crystal, symmetry, system, functional, remark, ionization potential [eV]
monoclinic Ba5RaHoFeO9(001), "C2, No. 5", from the bulk band edges, ML-hybrid DFT (HSE06), 4f levels left out, 3.63
monoclinic In3SbSe6(110), "C2/m, No. 12", from the bulk band edges, ML-r²SCAN+rVV10, -, 5.54
monoclinic Ca2CrVS6(100), "P21/c, No. 14", from the bulk band edges, ML-r²SCAN+U, -, 5.86
tetragonal FeNb2O6(110), "P42/mnm, No. 136", from the bulk band edges, ML-DFT (r2SCAN), -, 5.71
cubic Ca3AsN(100), "Pm-3m, No. 221", from the bulk band edges, ML-hybrid DFT (HSE06), -, 2.35
ilmenite-type CaSnO3(0001), -, from the bulk band edges, ML-r²SCAN+U, -, 4.50
rhombohedral NaNi2O4(01-18), "R-3m, No. 166", from the bulk band edges, ML-DFT (r2SCAN), -, 4.95
BiMgCdInO6, R3, "(2-1-16) surface, from the bulk band edges", ML-hybrid DFT (HSE06), -, 7.95
tetragonal Al2CO(102), "I-42d, No. 122", from the bulk band edges, ML-hybrid DFT (HSE06), -, 5.81
Mg3SiO5, I4/mcm, "(100) surface, from the bulk band edges", ML-DFT (r2SCAN), -, 4.85
tetragonal ZnWS4(210), "I-4, No. 82", from the bulk band edges, ML-hybrid DFT (HSE06), -, 6.70
monoclinic YS3(001), "P21/m, No. 11", from the bulk band edges, ML-hybrid DFT (HSE06), -, 6.80
monoclinic Rb3BAs2(11-1), "C2/c, No. 15", from the bulk band edges, ML-r²SCAN+rVV10, -, 2.98
monoclinic TeSeO4(110), "P21, No. 4", from the bulk band edges, ML-hybrid DFT (HSE06), -, 7.61
orthorhombic La4As2O3S6(110), "Iba2, No. 45", from the bulk band edges, ML-DFT (r2SCAN), -, 5.87
Bi2O2S, I4/mmm, "(103) surface, from the bulk band edges", ML-hybrid DFT (HSE06), -, 5.39
rhombohedral Zr2MnVO7(11-20), "R3c, No. 161", from the bulk band edges, ML-r²SCAN+U, -, 5.10
Rb3GaSb2, Ibam, "(101) surface, from the bulk band edges", ML-r²SCAN+rVV10, -, 2.92
Si2Ni(SeO4)2·2H2O, P-1, "(01-1) surface, from the bulk band edges", ML-r²SCAN+U, -, 7.04
rhombohedral ScSbS3(11-20), "R3c, No. 161", from the bulk band edges, ML-hybrid DFT (HSE06), -, 6.16
monoclinic Ga12SbP11(110), "Cm, No. 8", from the bulk band edges, ML-r²SCAN+rVV10, -, 5.16
Sc2TiO5, Cmc21, "(010) surface, from the bulk band edges", ML-hybrid DFT (HSE06), -, 8.61
rhombohedral In8Sn5Se6S16(0001), "R3m, No. 160", from the bulk band edges, ML-DFT (r2SCAN), -, 6.59
orthorhombic SrMnO(AlO3), "Pnma, No. 62", "(210) slab, from the bulk band edges", ML-r²SCAN+U, -, 5.24